## YSiO2N [C2/c], (110) surface, from the bulk band edges
ML-HSE06 hybrid DFT results
conduction band minimum below the vacuum level: 1.00 eV

## Sr$_{5}$Bi$_{2}$O$_{2}$ [P4/mmm, tetragonal], (1 0 2) surface plane, from the bulk band edges
ML-r2SCAN+rVV10 results
conduction band minimum below the vacuum level: 1.40 eV

## SrLu$_{2}$O$_{4}$ (strontium lutetium oxide) [Pnma, orthorhombic], (1 0 0) surface plane, from the bulk band edges
ML-r2SCAN meta-GGA results
conduction band minimum below the vacuum level: -0.59 eV

## Ba$_{7}$Ta(BBr$_{3}$)$_{6}$ [R-3, rhombohedral], (3-2-12) surface plane, from the bulk band edges
ML-r2SCAN meta-GGA results
conduction band minimum below the vacuum level: 2.66 eV

## BaCdSiS$_{4}$ [P2$_{1}$/m, monoclinic], (0 1 0) surface plane, from the bulk band edges
ML-HSE06 hybrid DFT results
conduction band minimum below the vacuum level: 3.24 eV

## Cu$_{2}$CdGeSe$_{4}$ (copper cadmium germanium selenide) [I-42m, tetragonal], (1 0 1) surface plane, from the bulk band edges
ML-r2SCAN+rVV10 results
conduction band minimum below the vacuum level: 4.98 eV

## Li$_{3}$In$_{3}$SnO$_{8}$ [P-4, tetragonal], (1 0 0) surface plane, from the bulk band edges
ML-r2SCAN+rVV10 results
conduction band minimum below the vacuum level: 4.26 eV

## ZnLiF$_{3}$ [Pnma, orthorhombic], (1 0 0) surface plane, from the bulk band edges
ML-r2SCAN meta-GGA results
conduction band minimum below the vacuum level: 2.81 eV

## YTa$_{3}$O$_{9}$ [Pnma, orthorhombic], (0 1 0) surface plane, from the bulk band edges
ML-r2SCAN meta-GGA results
conduction band minimum below the vacuum level: 3.95 eV

## InSi$_{2}$O$_{5}$ [Cmce, orthorhombic], (0 1 0) surface plane, from the bulk band edges
ML-HSE06 hybrid DFT results
conduction band minimum below the vacuum level: 3.48 eV

## In$_{2}$AlVO$_{6}$ [C2/c, monoclinic], (0 0 1) surface plane, from the bulk band edges
ML-HSE06 hybrid DFT results
conduction band minimum below the vacuum level: 3.71 eV

## NaGaGeS4 [I4mm], (103) surface, from the bulk band edges
ML-r2SCAN meta-GGA results
conduction band minimum below the vacuum level: 3.53 eV

## Ba$_{5}$Zr$_{4}$S$_{13}$ [I4/mmm, tetragonal], (1 0 0) surface plane, from the bulk band edges
ML-r2SCAN+rVV10 results
conduction band minimum below the vacuum level: 4.25 eV

## Ag15AuGa8B8O32 [I-4], (121) surface, from the bulk band edges
ML-HSE06 hybrid DFT results
conduction band minimum below the vacuum level: 4.49 eV

## FrRbTe [Pnma, orthorhombic], (1 0 0) surface plane, from the bulk band edges
ML-r2SCAN meta-GGA results
conduction band minimum below the vacuum level: 0.75 eV

## BaF₆Sn [No. 225], (100)-oriented surface, from the bulk band edges
ML-r2SCAN meta-GGA results
conduction band minimum below the vacuum level: 3.35 eV

## Sc$_{2}$InSbO$_{6}$ [R3m, rhombohedral], (11-20) surface plane, from the bulk band edges
ML-HSE06 hybrid DFT results
conduction band minimum below the vacuum level: 2.13 eV

## Sc$_{3}$In(AsO$_{4}$)$_{4}$ [P-4m2, tetragonal], (1 1 2) surface plane, from the bulk band edges
ML-HSE06 hybrid DFT results
conduction band minimum below the vacuum level: 3.64 eV

## CaF$_{2}$ (calcium fluoride) [Fm-3m, cubic], (2 2 1) surface plane, from the bulk band edges
ML-r2SCAN+rVV10 results
conduction band minimum below the vacuum level: 0.25 eV

## LaTa3O9 [C2221], (010) surface, from the bulk band edges
ML-r2SCAN meta-GGA results
conduction band minimum below the vacuum level: 4.03 eV

## CuSiO$_{3}$ (copper metasilicate) [P-1, triclinic], (0 0 1) surface plane, from the bulk band edges
ML-HSE06 hybrid DFT results
conduction band minimum below the vacuum level: 4.39 eV

## Cs2Sc3Tl3Ge4O18 [R-3], (0001) surface, from the bulk band edges
ML-HSE06 hybrid DFT results
conduction band minimum below the vacuum level: 2.76 eV

## PoTe$_{3}$Se$_{5}$ [Pmm2, orthorhombic], (0 0 1) surface plane, from the bulk band edges
ML-r2SCAN+rVV10 results
conduction band minimum below the vacuum level: 4.57 eV

## Cu$_{5}$As$_{2}$O$_{10}$ [P2$_{1}$/c, monoclinic], (1 0 -2) surface plane, from the bulk band edges
ML-r2SCAN meta-GGA results
conduction band minimum below the vacuum level: 5.18 eV

## LiNdZrTiSe$_{6}$ [P-1, triclinic], (1 0 1) surface plane, from the bulk band edges
ML-HSE06 hybrid DFT results
remark: 4f levels left out
conduction band minimum below the vacuum level: 4.80 eV

## Mg$_{2}$ZnO$_{3}$ [C2/m, monoclinic], (1 0 -1) surface plane, from the bulk band edges
ML-r2SCAN+U results
conduction band minimum below the vacuum level: 1.35 eV

## ZnTe [R3m], (10-14) surface, from the bulk band edges
ML-HSE06 hybrid DFT results
conduction band minimum below the vacuum level: 3.21 eV

## InBiO$_{3}$ [C2/c, monoclinic], (1 1 1) surface plane, from the bulk band edges
ML-r2SCAN meta-GGA results
conduction band minimum below the vacuum level: 2.66 eV

## Ba$_{2}$SrMoO$_{6}$ [Fm-3m, cubic], (1 1 1) surface plane, from the bulk band edges
ML-r2SCAN meta-GGA results
conduction band minimum below the vacuum level: 0.67 eV

## K$_{2}$BaZnO$_{8}$ [C2/c, monoclinic], (1 0 0) surface plane, from the bulk band edges
ML-HSE06 hybrid DFT results
conduction band minimum below the vacuum level: 1.03 eV

## Fr3NaMo2O8 [P-3m1], (10-12) surface, from the bulk band edges
ML-HSE06 hybrid DFT results
conduction band minimum below the vacuum level: 0.93 eV

## Al$_{2}$S$_{3}$ (aluminium sulphide) [P6$_{1}$, hexagonal], (10-10) surface plane, from the bulk band edges
ML-r2SCAN meta-GGA results
conduction band minimum below the vacuum level: 3.43 eV